Predictions of a model fitted to DFT for real and hypothetical materials (not simulated directly):

We ran ML-r2SCAN on a crystalline ZnRe/ZrO2 gate stack (remark: a learned potential made the glass) and found that its unrelaxed work of adhesion is 1.89 J/m2.
When a crystalline NbTiN2/ZrO2 gate stack, with 2 O/nm² at the interface is calculated with ML-r2SCAN (remark: a learned potential made the glass), the unrelaxed work of adhesion is 3.63 J/m2.
When a VSi/HfSiO4 gate stack is calculated with ML-r2SCAN (remark: a learned potential made the glass), the unrelaxed work of adhesion is 0.85 J/m2.
When BaMg on amorphous HfO2 is calculated with ML-r2SCAN (remark: a learned potential made the glass), the unrelaxed work of adhesion is 2.26 J/m2.
We ran ML-r2SCAN on a crystalline Sr/HfSiO4 gate stack (remark: a learned potential made the glass) and found that its unrelaxed work of adhesion is 2.78 J/m2.
We ran ML-r2SCAN on a Re3Lu/Al2O3 gate stack (remark: a learned potential made the glass) and found that its unrelaxed work of adhesion is 2.90 J/m2.
When a largely disordered Hf3Ga/ZrO2 gate stack is calculated with ML-r2SCAN (remark: a learned potential made the glass), the unrelaxed work of adhesion is 4.39 J/m2.
When a TcTi/HfSiO4 gate stack, with 7 O/nm² at the interface is calculated with ML-r2SCAN (remark: a learned potential made the glass), the unrelaxed work of adhesion is 2.14 J/m2.